These calculated values have been blurred a little, so none is exact

approximate HSE06 run on HfO2, Ni(i) with charge +2, monoclinic (remark: At the highest saddle the closed shell isn't the lowest electronic state; If the spin changes on the way, to 2 unpaired electrons, the barrier in r2SCAN could be as low as 3.27 eV; If the spin changes on the way, to 2 unpaired electrons, the barrier in HSE06 could be as low as 3.10 eV) finished: kinetic barrier to long-range diffusion (within the (1 0 0) plane) = 4.33 eV